Machine-learning estimates for real and hypothetical materials

When LaY$_2$GaO$_6$ [P-3m1] is calculated with ML-r2SCAN meta-GGA, the hydrostatic bulk modulus is 150 GPa.
We ran ML-r2SCAN+rVV10 on Ca$_2$SrCl$_6$ [P-31m] and found that its hole mass (in the ab plane) is 4.5 m_e.
When Mg$_{14}$ZnAg$_7$Pd$_2$Au$_8$ [R-3m] is calculated with ML-r2SCAN meta-GGA, the formation energy with spin-orbit coupling is -0.42 eV/atom.
When Ac$_3$C$_2$O$_4$I$_3$ [Imm2] is calculated with ML-r2SCAN shifted to the HSE06 gap, the onset of direct absorption at 10 per μm is 4.65 eV.